Surrogate-model predictions

With surrogate r2SCAN, we obtain for Lu substituting C and migrating via a C vacancy in TaC [Fm-3m] (rock-salt) an energy barrier for diffusion (excluding formation) of 4.66 eV.
With estimated HSE06, we obtain for Ni migration by the interstitial mechanism in C [Fd-3m] (diamond-cubic, charge +2) a migration barrier of 1 eV.